Estimates for ideal, clean interfaces

| Crystal | Method | Remark | Work of separation [J/m²] |
|---|---|---|---|
| Rh(111) on Ti-ended Ti5Si3(0001) (Mn5Si3 structure) | surrogate r²SCAN+rVV10 | this method has passed no lab check, and failed one on pairs that react | 5.28 |